crystal & space group & functional & conduction band spin splitting parameter α_c [eV Å] \\
\hline
strontium aluminum lead chloride Sr₄Al₂Pb₃Cl₂₀ & P2/c, no. 13 & ML-r2SCAN+SOC & 0.000 \\
Rb₄SeF₂ & Cmcm, no. 63 & ML-r2SCAN+SOC & 0.000 \\
Sr2GeTe4 & P21/m & ML-r2SCAN+SOC & 0.000 \\
Mn₂GeO₅ & P1̄, no. 2 & ML-r2SCAN+SOC & 0.000 \\
tungsten rhenium sulfide W₁₈ReS₃₅ & P3m1, no. 156 & ML-r2SCAN+SOC & 0.139 \\
Cs₂Hg₂ZnSiSe₆ & I4̄, no. 82 & ML-r2SCAN+SOC & 0.082 \\
Sr₂Ge₂Se₅ & Pnma, no. 62 & ML-r2SCAN+SOC & 0.000 \\
Ra₂Mg(OH)₆ & P2₁/c, no. 14 & ML-r2SCAN+SOC & 0.000 \\